Predictions of a model fitted to DFT for possibly hypothetical materials (not simulated directly)

At the ML-r²SCAN level, YFe2Sn (P2_1/m) shows an imaginary part of the interband dielectric function at 1.25 eV of 24.6.
According to ML-r²SCAN, ThZnAsN (R-3m) has an effective electron mass in the c direction of 1.12 m_e.